Learned estimates of DFT results.

Compound & Space group & Case & Theory & Result \\
\hline
Hf2Bi intermetallic & No. 136 & (110) slab & ML-r²SCAN & adsorption energy of H2O by r2SCAN -1.06 eV \\
Sc5Si3 (scandium silicide) & No. 140 & (101) slab & ML-r²SCAN & adsorption energy of F by r2SCAN -3.43 eV \\
Na2Ti6O13 (sodium titanium oxide) & No. 12 & (023) slab & an ML model of the study of adsorption in HSE06+D4 (starting from r2SCAN's structures) & adsorption energy of OH by HSE06+D4 1.65 eV \\
YTiB4 (yttrium titanium boride) & No. 55 & (211) slab & ML-r²SCAN & adsorption energy of O by r2SCAN -3.03 eV \\
Zn3Ga7Fe3Ir12Pt2(111) slab & No. 38 & - & ML-RPBE & adsorption energy of OH by RPBE -0.15 eV \\
RePd2 intermetallic & No. 194 & (10-10) slab & an ML model of the study of adsorption in HSE06+D4 (starting from r2SCAN's structures) & adsorption energy of OH by HSE06+D4 -0.66 eV \\
CeMnPd5Pt & Pm & (104) surface & ML-r²SCAN & adsorption energy of H by r2SCAN -0.74 eV \\
Ti3WRh2 intermetallic & No. 123 & (001) slab & ML-RPBE & adsorption energy of OH by RPBE -1.60 eV \\
Sc8In6Ga2MoPt3 & C222 & (011) surface & an ML model of the study of adsorption in HSE06 (starting from r2SCAN+rVV10's structures) & adsorption energy of S by HSE06 -2.94 eV \\
SiC(10-10) slab & No. 186 & - & ML-RPBE & adsorption energy of OH by RPBE -0.82 eV \\
Pd2Zn5 intermetallic & No. 15 & (11-1) slab & ML-BEEF-vdW, on RPBE's structures & adsorption energy of CO by BEEF-vdW -0.60 eV \\
CuZnIn2 intermetallic & No. 38 & (113) slab & ML-r²SCAN & adsorption energy of OOH by r2SCAN 3.35 eV \\
Na2W2O7 (sodium tungsten oxide) & No. 5 & (101) slab & an ML model of the study of adsorption in HSE06+D4 (starting from r2SCAN's structures) & adsorption energy of S by HSE06+D4 0.86 eV \\
SnPd3 intermetallic & No. 221 & (111) slab & ML-RPBE & adsorption energy of H by RPBE -0.47 eV \\
NbVP4 (niobium vanadium phosphide) & No. 8 & (001) slab & an ML model of the study of adsorption in HSE06 (starting from r2SCAN's structures) & adsorption energy of Cl by HSE06 -1.11 eV \\
Ta2Hf3 intermetallic & No. 63 & (131) slab & ML-r²SCAN & adsorption energy of OOH by r2SCAN 1.38 eV \\
Ba3NiTa2O9 (barium nickel tantalum oxide) & No. 164 & (10-11) slab & ML-r²SCAN & adsorption energy of OOH by r2SCAN 3.63 eV \\
Ni4CuB3 & Pmmm & (001) surface & ML-RPBE & adsorption energy of H by RPBE -0.29 eV \\
AgCS2 & I-42d & (211) surface & an ML model of the study of adsorption in HSE06 (starting from r2SCAN's structures) & adsorption energy of CO by HSE06 -0.33 eV \\
MnNi intermetallic & No. 221 & (100) slab & ML-RPBE & adsorption energy of CO by RPBE -1.50 eV \\
TiHf4Se6 (titanium hafnium selenide) & No. 12 & (10-1) slab & an ML model of the study of adsorption in HSE06 (starting from r2SCAN's structures) & adsorption energy of H by HSE06 -0.23 eV \\
PbPr2Se4 (lead praseodymium selenide) & No. 122 & (100) slab & an ML model of the study of adsorption in HSE06+D4 (starting from r2SCAN+rVV10's structures) & adsorption energy of O by HSE06+D4 1.15 eV \\
Ti3Ni3CoAlSi4 & P1 & (010) surface & ML-RPBE & adsorption energy of O by RPBE -1.73 eV \\
MoRe4Ge4 & I4/mmm & (001) surface & ML-RPBE & adsorption energy of N by RPBE 0.09 eV \\
Sr2LaCuSb2Mo2O12(001) slab & No. 4 & - & an ML model of the study of adsorption in HSE06+D4 (starting from r2SCAN's structures) & adsorption energy of CO by HSE06+D4 -0.82 eV \\
Mn2V5SnGe2 (manganese vanadium tin germanide) & No. 2 & (11-2) slab & ML-RPBE & adsorption energy of N by RPBE -1.81 eV \\
BiNi2Ir3 & Cmmm & (131) surface & ML-r²SCAN & adsorption energy of O by r2SCAN 0.29 eV \\
TbNi2Al3 intermetallic & No. 191 & (10-11) slab & an ML model of the study of adsorption in HSE06 (starting from r2SCAN's structures) & adsorption energy of CO by HSE06 -1.85 eV \\
Rh3Bi2Te2 (rhodium bismuth telluride) & No. 12 & (001) slab & ML-RPBE & adsorption energy of CO by RPBE -0.68 eV \\
WAlSi (tungsten aluminum silicide) & No. 153 & (11-21) slab & an ML model of the study of adsorption in HSE06+D4 (starting from r2SCAN's structures) & adsorption energy of N by HSE06+D4 -1.54 eV \\
Zr2WN4 (zirconium tungsten nitride) & No. 12 & (001) slab & ML-RPBE & adsorption energy of OH by RPBE -0.85 eV \\
Tm2Fe2Br (thulium iron bromide) & No. 194 & (0001) slab & ML-RPBE & adsorption energy of H by RPBE -0.53 eV \\